Surrogate-model predictions

tetragonal CoPt(100) with a face-centered cubic Ag(110) overlayer | surrogate r²SCAN+rVV10 | work of separation 2.63 J/m²
orthorhombic InS(100) with a cubic LaPt2(100) overlayer | surrogate r²SCAN+rVV10 (remark: this method failed a lab check: work of separation) | work of separation 2.1 J/m²
Rh(111) in contact with B-terminated ZrB2(0001) (aluminium diboride type) | surrogate r²SCAN+rVV10 (remark: this method has passed no lab check, and failed one on pairs that react) | work of separation 5.38 J/m²
P6422 TaSi2(10-10) on Fddd Sc2Te3(001) | surrogate r²SCAN+rVV10 (remark: this method failed a lab check: work of separation) | work of separation 1.34 J/m²